# Properties predicted by machine learning for possibly hypothetical materials

Formula; Symmetry; System; Functional; Remark; Result
ordered Mg0.75Zn0.25O; Pmmm; Dy_{Zn}; ML-DD-RSH-CAM; "further charges may be stable; 4f levels left out"; (1-/0) thermodynamic transition level above the valence band edge 6.60 eV
Y2(SeO4)3; R-3c; (11-20) surface; ML-r2SCAN; -; ionization potential (IP) 7.90 eV
melt-quenched amorphous Bi72Ga22Na6; -; -; ML-r²SCAN+rVV10; a learned potential made the glass; density 7.36 g/cm^3
KB4N4(10-13) surface; P-6m2; -; ML-r2SCAN; -; E_surf 0.97 J/m2
HfZrSe6; Pm; -; ML-r²SCAN+rVV10; -; modulus of rigidity (G) 23.9 GPa
MnPt5Sn(001) surface; P4/mmm; -; ML-r2SCAN; -; WF 4.66 eV
2L-In2Se5 (SG 15); -; -; ML-r²SCAN+rVV10; this method failed a lab check; energy per unit area required to separate the layers 0.317 J/m2
RbInSb4; Pnma; temperature: 300; ML-r2SCAN; -; lattice contribution to the thermal conductivity at room temperature (directional average, single isotope per element, r2SCAN + BTE) 1.17 W/m·K
K2Na3SiP3; Pnma; -; ML-r²SCAN+rVV10; -; modulus of rigidity (G) 17.7 GPa
Cd2GeAs4(100) on a sodium bromide (100) substrate; -; -; ML-r²SCAN+rVV10 with HSE06 band edges; -; Ev(Cd2GeAs4) - Ev(NaBr) 2.35 eV
MgZr8Sc9Al2Fe4; P4mm; -; ML-r2SCAN; -; incompressibility 78 GPa
dysprosium dihydride (111)/lanthanum fluoride selenide (10-14) contact, lattice match 2; -; -; ML-r²SCAN+rVV10 with HSE06 band edges; "this method failed a lab check; 4f levels left out"; n-type barrier height -0.14 eV